Estimates for ideal, clean interfaces

- Fm-3m ScB12(110) on I4/mmm Rb2HgO2(001): ML-r2SCAN+rVV10 (remark: this method failed a lab check: work of separation) ideal work of separation 0.66 J m⁻²